Estimated by a model fitted to DFT

IrAs3(110)/CuInSe2(110); ML-r²SCAN+rVV10; ideal work of separation (W_sep): 1.2 J m-2
NdB6(111)/LiI(100); ML-r²SCAN+rVV10 (remark: this method failed a lab check: work of separation); ideal work of separation (W_sep): 0.4 J m-2
Pm-3m ThTe(111) on Pbcn W2C(010); ML-r²SCAN+rVV10; ideal work of separation (W_sep): 3.8 J m-2
PtSb(10-11)/LiO(10-10); ML-r²SCAN+rVV10 (remark: this method failed a lab check: work of separation); ideal work of separation (W_sep): 0.6 J m-2
AlAsO4(0001)/CaF2(111); ML-r²SCAN+rVV10; ideal work of separation (W_sep): 1.2 J m-2
Fm-3m SnF3(111) on P-3m1 CaO2H2(0001); ML-r²SCAN+rVV10; ideal work of separation (W_sep): 0.4 J m-2
Sb(0001) deposited on Mo2B(101) (CuAl2 structure); ML-r²SCAN+rVV10 (remark: this method has passed no lab check, and failed one on pairs that react); separation work: 2.3 J m-2
LiGa(110)/YRh2(110); ML-r²SCAN+rVV10; ideal work of separation (W_sep): 2.7 J m-2
Fm-3m LaBi(100) on Fd-3m LuIr2(100); ML-r²SCAN+rVV10; ideal work of separation (W_sep): 2.1 J m-2
R-3m KErS2(10-14) on R-3 MgPdF6(01-12); ML-r²SCAN+rVV10; ideal work of separation (W_sep): 0.9 J m-2
ThP(100)/CoAl(100); ML-r²SCAN+rVV10; ideal work of separation (W_sep): 4.5 J m-2
NiAl(110)/In(110); ML-r²SCAN+rVV10; ideal work of separation (W_sep): 1.7 J m-2
I-42m Ag2BaGeS4(001) on R-3m SrZrN2(10-14); ML-r²SCAN+rVV10; ideal work of separation (W_sep): 0.8 J m-2
I-4 Cu2ZnSnS4(100) on P4/nmm BiOCl(001); ML-r²SCAN+rVV10; ideal work of separation (W_sep): 0.2 J m-2
TaIrTe4(001)/AgCu2PS4(010); ML-r²SCAN+rVV10 (remark: this method failed a lab check: work of separation); ideal work of separation (W_sep): 0.4 J m-2
ZrCl2(0001)/BaHfN2(001); ML-r²SCAN+rVV10; ideal work of separation (W_sep): 0.3 J m-2